crystal; symmetry; system; functional; remark; result
amorphous La0.8Al0.14B0.06O1.5; -; -; ML-r²SCAN with HSE06's shift; "a learned potential made the glass; this method failed a lab check"; estimated Tauc band gap 5.13 eV
VSn2Cl7F; C2/m; -; ML-r²SCAN+U+rVV10; -; heat of formation -1.40 eV/atom
Zr2NbOs5Cu2; P4/mbm; -; ML-r²SCAN; -; estimated band gap 0.00 eV
Al3In2BAsP5; P-1; vacancy on the Al sublattice (VAl); ML-HSE; further charges may be stable; (0/+1) defect level above the top of the valence band 0.96 eV